| crystal | symmetry | case | method | remark | result |
|---|---|---|---|---|---|
| Zn₄Fe₃C₂ | P1̄ | - | ML-r2SCAN meta-GGA | - | bulk modulus 127 GPa |
| V₃Pt | Pm3̄n | - | ML-r²SCAN, quasi-harmonic to first order | - | mean linear thermal expansion at 300 K by r2SCAN 7.5 10⁻⁶/K |
| Ga₂HfO₅ | Cmcm | - | ML-r2SCAN meta-GGA | - | electronic permittivity by r2SCAN 3.84 |
| a-Sr₃₂In₁₄Se₅₄ (at.%) | - | - | ML-r²SCAN+rVV10 | a learned potential made the glass | Young's modulus 33.5 GPa |
| Mg3Ir4Sn | Im-3m | (100) surface | ML-r2SCAN meta-GGA | - | surface energy 2.19 J/m2 |
| Ba3Te2S | P3m1 | - | ML-r²SCAN+rVV10 | - | hole mass 0.90 m_e |
| Mn₄FeF₁₇ | C2 | - | ML-r²SCAN+U | - | mean linear thermal expansion at 300 K 19.3 ppm/K |
| ZnSO3F2 | Cmcm | - | ML-r2SCAN meta-GGA | - | predicted band gap 5.41 eV |
| Nb₂PtSi | Amm2 | - | ML-r²SCAN, quasi-harmonic to first order | - | mean linear thermal expansion at 300 K by r2SCAN 7.2 10⁻⁶/K |
| BiScS₃ | P2₁/m | Zr dopant on a Sc site | ML-r²SCAN+rVV10 with HSE06 band edges | further charges may be stable | transition level above valence band (+1/0) 1.72 eV |
| SrTiSiO₅ | C2/c | H interstitial defect | ML-r²SCAN with HSE06 band edges | further charges may be stable | transition level above valence band (+1/0) 3.87 eV |
| V₃S(110)/GaO₂H(100) | - | - | ML-r²SCAN+rVV10 with HSE06 band edges | this method failed a lab check | electron barrier 0.67 eV |
| film of Cu(111) on Mo₂C(110) (ζ-Fe2N type) | - | - | ML-r²SCAN+rVV10 | this method failed a lab check | work of separation 3.41 J/m² |
| alpha-Ta | - | isolated Ir solute atom | ML-r2SCAN meta-GGA | - | heat of solution from its element -1.91 eV |
| KNa₂Be₆(BO₃)₅ | C2 | - | ML-r2SCAN meta-GGA | - | electronic permittivity 2.40 |
| Mn₃GeCl₈ | R3̄m | - | ML-r²SCAN+U+rVV10 | - | electron effective mass 1.58 m_e |